Predictions of a model fitted to DFT for materials that may not exist (not first-principles results):

ML-r2SCAN predicts that Sc2BSe (P63/mmc, No. 194) has a bulk modulus of 99 GPa.

ML-r2SCAN+rVV10 gives Fm-3m LiBr(100) on P213 CoSi(100) (remark: this method failed a lab check) a work of separation of 0.62 J m-2.